ML estimates for known or invented materials:

interface between crystalline AlC and amorphous Al2O3, interfacial oxygen 4.5 nm⁻² / ML-DFT-r2SCAN (remark: a learned potential made the glass; this method failed a lab check) / gate electrode EWF 3.81 eV
interface between crystalline AlTiN2 and amorphous HfO2, interfacial oxygen 7 nm⁻² / ML-DFT-r2SCAN (remark: a learned potential made the glass; this method failed a lab check) / gate electrode EWF 5.50 eV
interface between crystalline CuNb and amorphous Al2O3 / ML-DFT-r2SCAN (remark: a learned potential made the glass; this method failed a lab check) / gate electrode EWF 4.02 eV
largely disordered BeTa on amorphous Al2O3 / ML-DFT-r2SCAN (remark: a learned potential made the glass; this method failed a lab check) / gate electrode EWF 3.82 eV
Hf3Ru on amorphous Al2O3 with 4.5 O/nm² between them / ML-DFT-r2SCAN (remark: a learned potential made the glass; this method failed a lab check) / gate electrode EWF 3.69 eV
crystalline Ta3Ir on amorphous HfO2 with 7 O/nm² between them / ML-DFT-r2SCAN (remark: a learned potential made the glass; this method failed a lab check) / gate electrode EWF 4.14 eV
interface between CoSr and amorphous SiO2 / ML-DFT-r2SCAN (remark: a learned potential made the glass; this method failed a lab check) / gate electrode EWF 2.87 eV
MnIr3 on amorphous Al2O3 / ML-DFT-r2SCAN (remark: a learned potential made the glass; this method failed a lab check) / gate electrode EWF 4.89 eV
interface between crystalline Hf3WC4 and amorphous HfO2 / ML-DFT-r2SCAN (remark: a learned potential made the glass; this method failed a lab check) / gate electrode EWF 3.96 eV
crystalline W3MoC4 on amorphous HfSiO4 / ML-DFT-r2SCAN (remark: a learned potential made the glass; this method failed a lab check) / gate electrode EWF 4.55 eV
interface between crystalline Nb3TaN4 and amorphous Al2O3 / ML-DFT-r2SCAN (remark: a learned potential made the glass; this method failed a lab check) / gate electrode EWF 4.88 eV
interface between La3Pt and amorphous SiO2 / ML-DFT-r2SCAN (remark: a learned potential made the glass; this method failed a lab check) / gate electrode EWF 3.08 eV
interface between largely disordered NbZn and amorphous ZrO2 / ML-DFT-r2SCAN (remark: a learned potential made the glass; this method failed a lab check) / gate electrode EWF 3.77 eV
interface between crystalline TiYC2 and amorphous HfO2 / ML-DFT-r2SCAN (remark: a learned potential made the glass; this method failed a lab check) / gate electrode EWF 3.46 eV
interface between BeNb and amorphous Al2O3 / ML-DFT-r2SCAN (remark: a learned potential made the glass; this method failed a lab check) / gate electrode EWF 3.81 eV
interface between V3Mo and amorphous HfO2 / ML-DFT-r2SCAN (remark: a learned potential made the glass; this method failed a lab check) / gate electrode EWF 3.78 eV